Predictions of a model fitted to DFT for known or invented materials (not first-principles results)

Q: What does ML-r2SCAN+rVV10 give for bilayer CuBiP2Se6 (group 148) (remark: this method failed a lab check)?
A: The separation work is 0.27 J/m^2.

Task: estimate the ML-r²SCAN result for tetragonal Ru2WO7(103) (I-4m2, No. 119).
Answer: E_surf 1.1 J/m^2

Q: What does ML-r2SCAN with HSE06 band edges give for the Ge(110)/PtBi2 interface (remark: this method failed a lab check)?
A: The φBn is 0.7 eV.

Task: estimate the ML-r2SCAN+rVV10 result for Gd3ZrH6Ru3Br15 (P-6m2).
Answer: valence-band hole effective mass 10 m_e

Task: estimate the ML-r²SCAN result for amorphous Ga62Sc28Ta10 oxide (remark: a learned potential made the glass).
Answer: predicted Eg including tail states 3.6 eV

Task: estimate the ML-r2SCAN+rVV10 result for trigonal Zr6Ti5PtS24 (P-31m, No. 162) (temperature: 300).
Answer: direction-averaged phonon thermal conductivity of the isotopically pure crystal at room temperature from the Boltzmann transport equation with r2SCAN 3 W/mK

Task: estimate the ML-r²SCAN result for Hf4CuSi4 on GaSb(001).
Answer: interfacial energy σ 0.9 J/m^2

Q: What does ML-HSE give for monoclinic Fe4In4Al2Te3S10 (C2/c, No. 15)?
A: The predicted energy band gap is 2.0 eV.

Task: estimate the ML-r2SCAN+U+rVV10 result for trigonal MnTi3Si3O12 (P3, No. 143).
Answer: ΔHf -3.0 eV/atom

Q: What does ML-r2SCAN with HSE06 band edges give for O-site Cl in monoclinic Ti2PbO6 (C2/m, No. 12) (remark: further charges may be stable)?
A: The (+/0) level relative to the valence band maximum is 2.2 eV.

Task: estimate the ML-r²SCAN result for HfNb2O7 (Pnna).
Answer: mean linear CTE at room temperature 3 ppm/K

Task: estimate the ML-r2SCAN and r2SCAN+rVV10 result for Ba2ZnTe2F2 (P-4m2).
Answer: electronic contribution to the dielectric constant 5.2